# Approximate values from a learned model for possibly hypothetical materials (not simulated directly)

CsMn2As2 (I4/mmm) by ML-r²SCAN -> ρλ 51.0 ×10⁻¹⁶ Ω m²
orthorhombic BaInGa₄ (Immm, #71) by ML-r²SCAN -> ρλ 18.7 ×10⁻¹⁶ Ω m²
tetragonal La₂Zn₃PSn₄ (P4̄m2, #115) by ML-r²SCAN -> ρλ 22.7 ×10⁻¹⁶ Ω m²
orthorhombic Sc₂Mn₆Te₃S₈ (Pmm2, #25) by ML-r²SCAN+rVV10 -> ρλ 72 ×10⁻¹⁶ Ω m²
tetragonal TiFe₁₅Si₄ (P4/mmm, #123) by ML-r²SCAN -> ρλ 16.8 ×10⁻¹⁶ Ω m²
orthorhombic Ag₅Al₂ (Ibam, #72) by ML-r²SCAN -> ρλ 11.2 ×10⁻¹⁶ Ω m²
Mg6V2Pd3Ru3Au3 (C2) by ML-r²SCAN -> ρλ 22.6 ×10⁻¹⁶ Ω m²
monoclinic Fe₂RhZn (P2/m, #10) by ML-r²SCAN -> ρλ 11.1 ×10⁻¹⁶ Ω m²
tetragonal GdMn₄Al₈ (I4/mmm, #139) by ML-r²SCAN -> ρλ 23.1 ×10⁻¹⁶ Ω m²
orthorhombic Ca₂PdGe₃ (Pmm2, #25) by ML-r²SCAN -> ρλ 23.5 ×10⁻¹⁶ Ω m²
rhombohedral Ir₂AuSn₄ (R3̄m, #166) by ML-r²SCAN -> ρλ 13.7 ×10⁻¹⁶ Ω m²
Al3Ga2Sn3Te5Pt5 (C222) by ML-r²SCAN -> ρλ 35.6 ×10⁻¹⁶ Ω m²
orthorhombic W₂La₅Pt (Amm2, #38) by ML-r²SCAN -> ρλ 27.4 ×10⁻¹⁶ Ω m²
monoclinic Zn₂AuO₃ (P2/m, #10) by ML-r²SCAN -> ρλ 32.2 ×10⁻¹⁶ Ω m²
Pt2FePd (P4/mmm) by ML-r²SCAN -> ρλ 8.1 ×10⁻¹⁶ Ω m²
Pd6PtIn (Fm-3m) by ML-r²SCAN -> ρλ 8.8 ×10⁻¹⁶ Ω m²